Estimates, from a fitted model

# ML-estimated highest phonon frequency [cm⁻¹]
AlO (aluminum monoxide): 710
VCrWO7: 1000
H12 O13 P2 Sr2: 3300
Al0.56Ga0.44N: 770
Nb3 P1: 410
F1 K1 O4 P1 V1: 1100
Cs1 O6 Si2 V1: 1100
Hg3 Li6 Mg1 O25 W6: 930
C6 Co1 Cs2 Li1 N6: 2200
Mo1 O10 P2 Sc2: 1200
Ag2 As2 Co1 Na1 O8: 880
Ce4 Ge1 Pd1: 190
Ba4 Cs1 In5 Te12: 200
NaMg4N3: 590
I6 Ir1 K2: 190
Ag2 B1 In1: 600